None of the values below was calculated or measured; each is a machine-learned estimate of what the named method would yield. Some random noise has been added.

Applied to the complex formed by a substitutional gold dopant and a substitutional nitrogen dopant (AuSi–NSi) in diamond cubic silicon, ML-estimated HSE06 gives the binding energy (neutral defects, > 0 is attractive) as 1.83 eV.
The short answer is that the ML-estimated HSE06 pair binding energy for neutral defects (energy released on pairing) for Sr incorporated on the Si sublattice neighboring a vacancy on the Si sublattice (SrSi–VSi) in zinc-blende SiGe (atomically ordered alloy) is 3.0 eV.
Estimated binding energy of the complex (neutral pair from neutral constituents, positive if bound) for Mn_Si-Co_i in diamond cubic Si (Fd-3m, no. 227) (ML-estimated HSE06): 2.09 eV.
What does ML-estimated HSE06 give for the binding energy (positive if they attract) (between neutral defects) of a Na-vacancy complex (v_Si–Na_Si) in diamond cubic silicon (#227)? 2.9 eV.
For the Mn_Ge-La_Si complex in zinc-blende SiGe (an ordered alloy), we find the ML-estimated HSE06 binding energy (neutral defects, positive = bound) to be 1.6 eV.
The E_bind for neutral defects (positive = bound) for a substitutional selenium impurity complexed with interstitial boron (Se(Ge)–B(i)) in Ge, according to ML-estimated HSE06, is about 1.8 eV.
Based on ML-estimated HSE06, the binding energy E<sub>b</sub> (positive = bound) for neutral defects for an Y-for-Si substitution neighboring an interstitial Cu atom in zinc-blende SiGe (an ordered alloy) is estimated at 2.69 eV.
In the case of Co at an interstitial site at the boundary between Ge (110) and a film of Cu (remark: an idealized interface), the segregation energy (best interface site versus semiconductor bulk, negative values favour pile-up) from ML-estimated r2SCAN is about -1.40 eV.
The entry for the complex formed by the chromium interstitial and a vacant germanium site in zinc blende SiGe (F4̄3m, ordered alloy structure) records the ML-estimated HSE06 association energy (positive means attraction) for neutral pair from neutral constituents as about 2.60 eV.
Q: What is the ML-estimated r2SCAN interfacial segregation energy for interstitial S at the plane of contact between amorphous Ga0.9Al0.1O1.5 and Si (001) (remark: an idealized interface; a learned potential made the glass)? A: -1.97 eV.
The ML-estimated r2SCAN+rVV10 data give the relaxed work of separation for a layer of W (110) on a substrate of V-terminated V3Si (001) (A15 structure) with an amount of H equivalent to 3/4 ML sandwiched between them (remark: this method has passed no lab check, and failed one on pairs that react) as about 3.57 J m-2.
For Ir (111) on ZrO2 (001) (baddeleyite structure) with Cr at an areal density of 7.5 nm^-2 trapped beneath the film (remark: this method failed a lab check: a work of adhesion's change between two substrates), the interfacial work of separation expected from ML-estimated r2SCAN+rVV10 is 2.5 J m-2.
Q: What is the ML-estimated HSE06 E_bind (positive if bound) for neutral pair from neutral constituents for Cd_Al–O_i in zincblende aluminum arsenide? A: 0.61 eV.
The short answer is that the ML-estimated r2SCAN segregation energy (negative when the best interface site is more stable than a site inside the semiconductor) for the Sc interstitial at the interface of Ta2B on Si (111) (remark: an idealized interface) is -2.7 eV.
Entry for a Nb$_{Si}$-Sc$_{Si}$ pair in diamond cubic Si: ML-estimated HSE06 binding energy (positive if they attract) (between neutral defects) = about 3.3 eV.
The work of separation after relaxation obtained with ML-estimated r2SCAN for a layer of Ni (001) on a substrate of TaN (001) (rock salt structure) with B at 8.3 atoms per nm² sandwiched between them (remark: not checked against measurements) is about 3.3 J m-2.
